ML estimates for possibly hypothetical materials (not first-principles results).

[ML-r2SCAN+rVV10] orthorhombic RhAsS(010) (space group Pca2_1): IP = 5.62 eV
[ML-DFT (r2SCAN)] Cs4ThPtO6 (space group Cm), (31-3) surface: IP = 2.36 eV
[ML-DFT (r2SCAN)] tetragonal GaMnMgO4(210) (space group P4_122): IP = 5.04 eV
[ML-r2SCAN+rVV10] monoclinic Hf3InN5(310) (space group P2_1/m): IP = 4.68 eV
[ML-DFT (r2SCAN)] hexagonal AgLa3SiS7(10-10) (space group P6_3): IP = 5.58 eV
[ML-DFT (r2SCAN)] VGa2O2(AsO4) (space group C2/c), (021) surface: IP = 5.31 eV
[ML-DFT (r2SCAN)] Ba3SbP (space group P21/c), (102) surface: IP = 2.59 eV
[ML-r2SCAN+rVV10] orthorhombic GaMgKSbAs(010) (space group Pnma): IP = 3.25 eV
[ML-DFT (r2SCAN)] tetragonal Lu2BeO4(101) (space group I-42d): IP = 5.63 eV
[ML-DFT (r2SCAN)] tetragonal SnCaF4(101) (space group P4/mmm): IP = 6.17 eV
[ML-DFT (r2SCAN)] hexagonal SrO(10-10) (space group P6_3mc): IP = 3.23 eV
[ML-r2SCAN+rVV10] triclinic NaSi6N4(010) (space group P1): IP = 4.34 eV
[ML-DFT (r2SCAN)] monoclinic AuCuSe4(001) (space group P2_1/m): IP = 5.01 eV
[ML-r2SCAN+rVV10] orthorhombic PdCs2Te2(110) (space group Pmmn): IP = 3.09 eV
[ML-DFT (r2SCAN)] LaYI2F4 (space group R32), (0001) surface: IP = 7.15 eV
[ML-DFT (r2SCAN)] hexagonal GaNaGe(21-30) (space group P6_3/mmc): IP = 3.77 eV
[ML-DFT (r2SCAN)] tetragonal CdSiN2(110) (space group I-42d): IP = 5.69 eV
[ML-r2SCAN+rVV10] triclinic Ag2Tl3Al3As4Se4(001) (space group P-1): IP = 4.55 eV
[ML-DFT (r2SCAN)] monoclinic GdSrI5(111) (space group C2/c): IP = 6.57 eV
[ML-r2SCAN+rVV10] triclinic Zr3Sr3AsS5N4F9(1-10) (space group P1): IP = 5.54 eV
[ML-r2SCAN+rVV10] triclinic C18H13ClN2O(1-10) (space group P-1): IP = 5.29 eV
[ML-DFT (r2SCAN)] rhombohedral MgGeN2(10-14) (space group R-3m): IP = 4.78 eV
[ML-r2SCAN+rVV10] tetragonal Bi2ZnAg2S5(110) (space group I-42d): IP = 5.49 eV
[ML-r2SCAN+D4] triclinic In6Ge6Se5S10(1-10) (space group P1): IP = 5.70 eV